crystal; space group; method; net moment [μB per atom]
triclinic CrNbO4; P-1, No. 2; ML-HSEsol; 0.00
monoclinic KNb3O8; P21/c, No. 14; ML-r2SCAN; 0.00